{"compound": "LiAgGa2O4", "space_group": "Pc", "system": "neutral Ga monovacancy, Ga-rich conditions", "method": "ML-r2SCAN", "ΔEf [eV]": 8.01}
{"compound": "glassy AgAs (atomic ratio Ag:As = 45:55)", "method": "ML-r2SCAN+rVV10", "remark": "a learned potential made the glass", "volumetric mass density [g/cm^3]": 7.30}